Estimates from a network trained on simulations for known or invented materials.

1. InAlP$_2$ [P-4m2], vacant In site, growth conditions most conducive to defect formation: ML-r²SCAN with HSE06 band edges (remark: further charges may be stable) defect formation energy at mid-gap 3.34 eV
2. CaCN$_2$ (calcium cyanamide) [R-3m], La substitutional on Ca, growth conditions most conducive to defect formation: ML-r²SCAN with HSE06 band edges (remark: further charges may be stable) defect formation energy at mid-gap 0.12 eV